Rough figures, taken from calculations and perturbed at random

Compound & Symmetry & Case & Functional & Remark & Result \\
\hline
baddeleyite (ZrO2) & - & V_O-H_i pair & approximate HSE06 & the atom fills the vacancy & E(+1/0) − E_VBM 4.62 eV \\
β-Ga2O3 & - & substitutional Si on the Ga sublattice next to a Zn atom occupying a Ga site & approximate HSE06 & - & thermodynamic +1/0 level above the valence band 0.76 eV \\
4H-SiC & - & Al on Si's site next to Be on Si's site & approximate HSE06 & - & ε(-1/-2) referenced to the valence band edge 0.69 eV \\
fluorite CaF2 & - & interstitial F next to interstitial F & approximate HSE06 & - & transition level above valence band (-1/-2) 3.11 eV \\
alpha-Al2O3 & R-3c & C_O-C_O complex & approximate HSE06 & a level of C_O–C_O may be missing & +2/+1 thermodynamic level (from VBM) 3.65 eV \\
monoclinic HfO2 & - & complex of calcium substituting for hafnium and a S_O substitution & approximate HSE06 & - & position of the 0/-2 level above the VBM 2.78 eV \\
MgO & Fm-3m & N on O's site next to N on O's site & approximate HSE06 & - & thermodynamic charge transition level (+2/-1) from the valence band 2.72 eV \\
rutile SnO2 & P42/mnm & Ca on Sn's site & approximate HSE06 & the host may rearrange around Ca_Sn(+2) & transition level above valence band (+2/+1) 0.27 eV \\